A fitted model's guesses for possibly hypothetical materials:

* cubic Ir in Fm-3m, single copper impurity atom: ML-r²SCAN enthalpy of solution from the pure element 0.48 eV